Surrogate-model predictions

{"formula": "quartz (SiO2)", "sg": "P3_221, No. 154", "case": "complex formed by the silicon vacancy and substitutional zinc on the silicon site (V_Si–Zn_Si)", "xc": "estimated HSE06", "remark": "shallow levels aren't counted", "(−1/0) thermodynamic transition level below the conduction band edge [eV]": 5.51}
{"formula": "MgO", "sg": "Fm-3m", "case": "Na on Mg's site next to S on O's site", "xc": "ML-predicted HSE06", "binding energy (Na_Mg⁻¹ + S_O⁺² → (Na_Mg–S_O)⁺¹, > 0 is attractive) [eV]": 1.33}
{"formula": "monoclinic ZrO2", "case": "complex formed by substitutional tin on the zirconium site and substitutional fluorine on the oxygen site (Sn_Zr–F_O)", "xc": "ML-predicted HSE06", "binding energy (F_O⁺¹ + Sn_Zr⁻² → (F_O–Sn_Zr)⁻¹, > 0 is attractive) [eV]": 0.71}
{"formula": "cubic In2O3", "case": "complex formed by substitutional magnesium on the indium site and substitutional lanthanum on the indium site (Mg_In–La_In)", "xc": "surrogate HSE06", "remark": "shallow levels aren't counted", "(0/+1) thermodynamic transition level above the valence band edge [eV]": 0.66}
{"formula": "h-BN", "sg": "P63/mmc", "case": "Al on B's site next to O on N's site", "xc": "ML-HSE06", "binding energy (Al_B⁰ + O_N⁰ → (Al_B–O_N)⁰, > 0 is attractive) [eV]": 2.38}
{"formula": "InGaZnO4", "sg": "P2/m, No. 10", "case": "complex formed by a beryllium interstitial and the indium vacancy (Be_i–V_In), compositionally ordered alloy", "xc": "ML-HSE06", "binding energy (neutral defects, > 0 is attractive) [eV]": 6.99}
{"formula": "GaN", "case": "complex formed by substitutional zinc on the gallium site and substitutional titanium on the gallium site (Zn_Ga–Ti_Ga)", "xc": "ML-estimated HSE06", "binding energy (neutral defects, > 0 is attractive) [eV]": 3.14}
{"formula": "YOF", "sg": "R-3m", "case": "Hf migration by the interstitial mechanism, rhombohedral, charge 0", "xc": "estimated r²SCAN", "migration barrier [eV]": 1.65}